Output of a DFT surrogate for known or invented materials (not calculations):

trigonal Sb2Te(0001)/cubic Ge(111) contact | ML-r²SCAN+rVV10 with HSE06 band edges (remark: this method failed a lab check) | n-type Schottky barrier 0.58 eV
hexagonal V2AlC(0001)/monoclinic LaTaO4(100) contact, lattice match 2 | ML-r²SCAN+rVV10 with HSE06 band edges (remark: this method failed a lab check) | n-type Schottky barrier 0.34 eV
Pnnm NiSb2(010) on F-43m TiPtSn(110) | ML-r²SCAN+rVV10 with HSE06 band edges (remark: this method failed a lab check) | n-type Schottky barrier 0.74 eV
P63/mmc C(0001) on P-3m1 BaMg2Sb2(0001) | ML-r²SCAN+rVV10 with HSE06 band edges (remark: this method failed a lab check) | n-type Schottky barrier 1.19 eV
body-centered cubic Nb(110)/trigonal Mg3Sb2(10-11) contact | ML-r²SCAN+rVV10 with HSE06 band edges (remark: this method failed a lab check) | n-type Schottky barrier -0.16 eV
trigonal NiTe2(0001)/tetragonal Bi2O2Se(112) contact | ML-r²SCAN+rVV10 with HSE06 band edges (remark: this method failed a lab check) | n-type Schottky barrier 0.13 eV
body-centered cubic Nb(110)/rhombohedral SrCN2(01-12) contact | ML-r²SCAN+rVV10 with HSE06 band edges (remark: this method failed a lab check) | n-type Schottky barrier 1.15 eV
fcc Cu(110)/tetragonal Sr2ZnN2(001) contact, lattice match 3 | ML-r²SCAN+rVV10 with HSE06 band edges (remark: this method failed a lab check) | n-type Schottky barrier 0.56 eV
α-Ti3SiC2(0001)/rhombohedral double perovskite Ba2BiSbO6(10-14) contact | ML-r²SCAN+rVV10 with HSE06 band edges (remark: this method failed a lab check) | n-type Schottky barrier 0.72 eV
rhombohedral Ti5Al2C3(0001)/orthorhombic Bi2SiO5(100) contact | ML-r²SCAN+rVV10 with HSE06 band edges (remark: this method failed a lab check) | n-type Schottky barrier 1.43 eV
orthorhombic HfSi(210)/chalcopyrite CuAlTe2(103) contact, lattice match 4 | ML-r²SCAN+rVV10 with HSE06 band edges (remark: this method failed a lab check) | n-type Schottky barrier 1.43 eV
hexagonal Ti2AlC(0001)/h-YInO3(11-20) contact | ML-r²SCAN+rVV10 with HSE06 band edges (remark: this method failed a lab check) | n-type Schottky barrier 0.07 eV
hexagonal Ti(0001)/cubic GaP(110) contact | ML-r²SCAN+rVV10 with HSE06 band edges (remark: this method failed a lab check) | n-type Schottky barrier 1.05 eV
face-centered cubic Pt(110)/rhombohedral RbErS2(10-14) contact, lattice match 3 | ML-r²SCAN+rVV10 with HSE06 band edges (remark: this method failed a lab check; 4f levels left out) | n-type Schottky barrier 1.28 eV
P-3m1 ZrTe2(0001) on I-42d SiO2(100) | ML-r²SCAN+rVV10 with HSE06 band edges (remark: this method failed a lab check) | n-type Schottky barrier 2.83 eV
hexagonal LaZn5(0001)/tetragonal Cu2CdGeSe4(001) contact | ML-r²SCAN+rVV10 with HSE06 band edges (remark: this method failed a lab check) | n-type Schottky barrier 0.17 eV
P-6m2 WN(0001) on Imma Zn2SnO4(001) [spinel (100)] | ML-r²SCAN+rVV10 with HSE06 band edges (remark: this method failed a lab check) | n-type Schottky barrier -0.01 eV
Pm-3m TmTl(111) on Cmcm BaCu4S3(010) | ML-r²SCAN+rVV10 with HSE06 band edges (remark: this method failed a lab check; 4f levels left out) | n-type Schottky barrier -0.10 eV
Cmcm ZrSi2(010) on Pmn21 Cu2CdSiSe4(010) | ML-r²SCAN+rVV10 with HSE06 band edges (remark: this method failed a lab check) | n-type Schottky barrier 0.40 eV
I4/mmm In(101) on Pnma Nd2S3(101), fit 3 | ML-r²SCAN+rVV10 with HSE06 band edges (remark: this method failed a lab check; 4f levels left out) | n-type Schottky barrier -0.06 eV
cubic ScAl3(110)/orthorhombic Cu2ZnSiS4(010) contact | ML-r²SCAN+rVV10 with HSE06 band edges (remark: this method failed a lab check) | n-type Schottky barrier 1.15 eV
cubic ZrIr3(110)/t-HfO2(101) contact | ML-r²SCAN+rVV10 with HSE06 band edges (remark: this method failed a lab check) | n-type Schottky barrier 2.59 eV
P-3m1 PtSe2(0001) on F-43m BeSe(110) | ML-r²SCAN+rVV10 with HSE06 band edges (remark: this method failed a lab check) | n-type Schottky barrier 1.77 eV
trigonal NiTe2(0001)/orthorhombic LaYO3(110) contact, lattice match 3 | ML-r²SCAN+rVV10 with HSE06 band edges (remark: this method failed a lab check) | n-type Schottky barrier 4.20 eV
face-centered cubic Al(100)/cubic RuSe2(100) contact | ML-r²SCAN+rVV10 with HSE06 band edges (remark: this method failed a lab check) | n-type Schottky barrier -0.18 eV
Imm2 Cu2SnTe3(101) on F-43m Li2AgSb(100) | ML-r²SCAN+rVV10 with HSE06 band edges (remark: this method failed a lab check) | n-type Schottky barrier 1.14 eV
tetragonal MoSi2(001)/cubic ZnS(110) contact | ML-r²SCAN+rVV10 with HSE06 band edges (remark: this method failed a lab check) | n-type Schottky barrier 1.39 eV
cubic Fe(110)/β-SiB3(110) contact | ML-r²SCAN+rVV10 with HSE06 band edges (remark: this method failed a lab check) | n-type Schottky barrier 0.87 eV
hcp Er(10-11)/cubic ZrO2(111) contact | ML-r²SCAN+rVV10 with HSE06 band edges (remark: this method failed a lab check; 4f levels left out) | n-type Schottky barrier 0.63 eV
TiSi2(001) (Cmcm)/tetragonal LaOF(100) contact | ML-r²SCAN+rVV10 with HSE06 band edges (remark: this method failed a lab check) | n-type Schottky barrier 2.80 eV
cubic CoSi(100)/rock-salt SrPo(100) contact | ML-r²SCAN+rVV10 with HSE06 band edges (remark: this method failed a lab check) | n-type Schottky barrier 0.85 eV
α-Co2Si(001)/orthorhombic Sr2Nb2O7(010) contact | ML-r²SCAN+rVV10 with HSE06 band edges (remark: this method failed a lab check) | n-type Schottky barrier 0.04 eV